Estimates, from a fitted model

ML-estimated lattice constant c [nm]:
tetragonal CoMnPF (P4/nmm), 0.729
I41md NaGdTe2, 1.970
I-4m2 Al2In3, 0.699
trigonal RhSF (P3m1), 0.747
rhombohedral LuNaSe2 (R-3m), 2.113
hexagonal Ce2Ge3Pd6 (P-62m), 0.507
rhombohedral Ag0.98Cu0.02CrSe2 (R3m), 2.218
P4/nmm TbFePO, 0.810
trigonal Sc1.8In0.2SO6 (P321), 0.779
tetragonal Rh2Al2Yb (P4/nmm), 0.855
P-6 Gd2Mn3Cu9Ru7, 0.522
P6/mmm Nb(RuGe)6, 0.674
hexagonal Nb2Ge0.96Si0.04C (P63/mmc), 1.307